{"compound": "Co20Ni3B6", "space_group": "Fm-3m", "method": "ML-r2SCAN", "Drude plasma energy ħΩ_p [eV]": 2.87}
{"compound": "In(101) on Mg-ended KMgF3(001) (cubic perovskite structure)", "method": "ML-r2SCAN+rVV10 with HSE06 band edges", "n-type Schottky barrier height [eV]": 4.23}
{"compound": "Ca₃Y (112̄0)", "space_group": "P3̄m1", "method": "ML-r2SCAN", "electron work function [eV]": 2.91}
{"compound": "SmS (110)", "space_group": "Pm3̄m", "method": "ML-r2SCAN", "electron work function [eV]": 2.44}
{"compound": "GdNbSiN₄", "space_group": "Cc", "method": "ML-r2SCAN", "electron band mass [mₑ]": 1.84}
{"compound": "K2CdSnO4", "space_group": "I-4", "method": "ML-GW (G₀W₀@r2SCAN)", "predicted bandgap energy [eV]": 3.89}
{"compound": "amorphous Si91Sr9 oxynitride with 14% N", "method": "an ML model of a learned potential", "density (d) [g/cm3]": 2.57}
{"compound": "Si₀.₈Sc₀.₂O₁.₄₂₉N₀.₃₁₄ glass", "method": "an ML model of a learned potential", "density (d) [g/cm3]": 2.63}
{"compound": "trigonal CaZn₂As₂(101̄1) covered by rhombohedral AlF₃(112̄0)", "method": "ML-r2SCAN+rVV10 with HSE06 band edges", "valence band discontinuity ΔEv (positive if higher in AlF₃) [eV]": -7.25}
{"compound": "amorphous Se25Te75", "method": "ML-r2SCAN+rVV10", "remark": "a learned potential made the glass", "mass per unit volume [g/cm3]": 5.49}
{"compound": "CeO₂(111)/Os(0001) interface", "method": "ML-r2SCAN+rVV10 with HSE06 band edges", "n-type Schottky barrier height [eV]": 0.83}
{"compound": "TlCrP₂S₇", "space_group": "C2", "method": "ML-r2SCAN", "electronic dielectric constant": 5.90}
{"compound": "Br solute in Al at 500 K", "method": "ML-r2SCAN", "Gibbs free energy of grain boundary segregation [eV]": -1.64}
{"compound": "LiSn₂Se₃ (011)", "space_group": "Immm", "method": "an ML model of the study of adsorption in HSE06 (starting from r2SCAN's structures)", "HSE06 ΔE_ads(S) [eV]": 0.49}
{"compound": "CuHg₂GaS₄", "space_group": "I4̄", "system": "F(S) defect", "method": "ML-HSE06", "remark": "further charges may be stable", "transition level ε(0/1−) measured from the VBM [eV]": 1.04}
{"compound": "HfBeB (101̄2)", "space_group": "P6₃/mmc", "method": "ML-r2SCAN", "γ_surf [J/m²]": 2.73}
{"compound": "crystalline AgHf on amorphous ZrO2 with 7 O/nm² between them", "method": "ML-r2SCAN", "remark": "a learned potential made the glass", "W_sep (unrelaxed) [J/m²]": 4.10}
{"compound": "Fe₅₀Ta₁₅Si₁₉P₁₆ glass", "method": "ML-r2SCAN", "remark": "a learned potential made the glass", "mass per unit volume [g/cm3]": 8.58}
{"compound": "Ba₄Sn₃O₁₀ (101)", "space_group": "C2/c", "system": "from the bulk band edges", "method": "ML-HSE06", "IP [eV]": 5.41}
{"compound": "Zr₃Sn₆Rh₆O₁₀", "space_group": "P3̄m1", "method": "ML-r2SCAN", "modulus of rigidity (G) [GPa]": 63}
{"compound": "Ni2In9", "space_group": "P2/m", "system": "(001) surface", "method": "ML-RPBE", "energy of hydrogen adsorption with the revised Perdew–Burke–Ernzerhof (RPBE) functional [eV]": 0.29}
{"compound": "SrAu", "space_group": "Cmcm", "method": "ML-r2SCAN", "electron-phonon resistivity at 300 K [micro-ohm cm]": 18.9}
{"compound": "Ir₃Mo/amorphous HfO₂ interface", "method": "ML-r2SCAN", "remark": "a learned potential made the glass", "W_sep (unrelaxed) [J/m²]": 2.35}
{"compound": "crystalline CdTi/amorphous Al₂O₃ interface, with 2 O/nm² at the interface", "method": "ML-r2SCAN", "remark": "a learned potential made the glass", "W_sep (unrelaxed) [J/m²]": 2.57}
{"compound": "Si(001) with a Ta₅B₆ overlayer, with Au segregation", "method": "ML-r2SCAN", "areal energy density of the interface [J/m²]": 1.63}
{"compound": "Sc₁₃Si₃S₁₁", "space_group": "Cmm2", "method": "ML-r2SCAN", "electron-phonon resistivity at 300 K [micro-ohm cm]": 34.3}
{"compound": "RbSrVS₄", "space_group": "Pnma", "system": "300 K", "method": "ML-r2SCAN+rVV10", "phonon thermal conductivity of the isotopically pure crystal [W/(m K)]": 0.61}
{"compound": "Cu₃ZnAlSnO₆", "space_group": "C2", "method": "ML-HSE06", "heat of formation [eV atom⁻¹]": -1.53}
{"compound": "Cr₂MoS₄F", "space_group": "Fm3̄m", "method": "ML-r2SCAN+rVV10", "heat of formation [eV atom⁻¹]": -1.17}
{"compound": "Ta₄₁Ga₂₀Ni₁₁Ge₂₈ glass", "method": "ML-r2SCAN", "remark": "a learned potential made the glass; the modulus is about 15% above a fully relaxed glass's", "tensile modulus [GPa]": 131}
{"compound": "interface of Si₀.₅₉₃₇₅Ge₀.₂₈₁₂₅Sn₀.₁₂₅ with Si₀.₅Ge₀.₄₃₇₅Sn₀.₀₆₂₅ (substrate: Zn₀.₅₇₅Cd₀.₄₂₅Se(001))", "method": "ML-HSE06 + spin-orbit coupling", "remark": "this method failed a lab check", "valence band discontinuity ΔEv (positive if higher in Si₀.₅₉₃₇₅Ge₀.₂₈₁₂₅Sn₀.₁₂₅) [eV]": -0.04}
{"compound": "C₂H₂AgN₃", "space_group": "P1̄", "method": "ML-HSE06", "predicted bandgap energy [eV]": 4.44}